Estimates from a network trained on simulations for possibly hypothetical materials.

formula; symmetry; system; functional; remark; result
barium metaniobate; Pbcn; paired Ba-on-Nb and Nb-on-Ba antisites, charge: 0; ML-r2SCAN; -; energy cost of swapping two nearby atoms 4.34 eV
Ac2Zn2O5(210); Pnma; from the bulk band edges; ML-r2SCAN; -; VBM depth below vacuum 4.28 eV
Mg2PdZn2; I4/mmm; -; ML-r2SCAN; -; rigidity modulus 30.5 GPa
CrFe3Sb4F40; Im-3m; -; ML-r2SCAN+U; -; rigidity modulus 12.1 GPa
K2Mg3Te4; P1; -; ML-r2SCAN; -; high-frequency dielectric constant ε_∞ (r2SCAN) 4.50
KLiHfThSe4S; Pnma; -; ML-r2SCAN; -; high-frequency dielectric constant ε_∞ (r2SCAN) 6.23
a-La–Ta–O (30.1 at.% La, 7.1 at.% Ta and 62.8 at.% O); -; -; ML-r2SCAN; a learned potential made the glass; static dielectric constant 25.2
Ag4CaNp3O12; Im-3m; -; ML-r2SCAN; -; formation enthalpy -2.18 eV/atom
titanium; P6_3/mmc; ruthenium dissolved at low concentration; ML-r2SCAN; -; heat of solution ΔH_sol from the pure element -0.23 eV
Y3ZnAl3; C2/m; -; ML-r2SCAN; -; intrinsic resistivity at 300 K 70 μΩ cm
AgCuCdGeSe4(114); I-4; -; ML-r2SCAN; -; VBM depth below vacuum 5.35 eV
NaYGe2O6(110); C2/c; -; ML-r2SCAN; -; VBM depth below vacuum 6.96 eV
LiYGe2O6; C2/c; -; ML-HSE06; -; predicted bandgap 5.57 eV
In0.5625Al0.4375As0.3125Sb0.6875/InAsP (P content 18.75%) heterojunction (substrate: GaSb(001)); -; -; ML-HSE06 with spin–orbit coupling; this method failed a lab check; valence band discontinuity ΔE_v (positive if higher in In0.5625Al0.4375As0.3125Sb0.6875) 0.40 eV
Ca (110)/OsAl2 (101) contact; -; -; ML-r2SCAN+rVV10 with HSE06 band edges; this method failed a lab check; barrier height Φ_Bn 0.77 eV
ordered Sc0.25Ga0.75N; Amm2; -; ML-r2SCAN; -; compression modulus 177 GPa